Estimated by a model fitted to DFT

a NdHg(110)/SrHg(100) junction was studied in ML-predicted r²SCAN+rVV10, where its work of separation equals 1.52 J/m².
Within ML-predicted r²SCAN+rVV10, a Zr$_{5}$Al$_{3}$C(10$\bar{1}$0)/AlB2-type YSi$_{2}$(10$\bar{1}$0) junction is found to have a work of separation of 2.9 J/m².